Surrogate-model predictions

cubic PrCd (110)/monoclinic Ga2Se3 (010) stack by estimated r2SCAN+rVV10 (remark: this method failed a lab check: work of separation) → work of separation 1.84 J/m²
hexagonal K3P (0001)/trigonal Ho2O2Se (0001) stack by estimated r2SCAN+rVV10 → work of separation 0.33 J/m²
cubic TbHg (110)/tetragonal TaP (103) stack by estimated r2SCAN+rVV10 → work of separation 2.4 J/m²
tetragonal In (001)/cubic Mg2Si (110) stack by estimated r2SCAN+rVV10 (remark: this method failed a lab check: work of separation) → work of separation 1.04 J/m²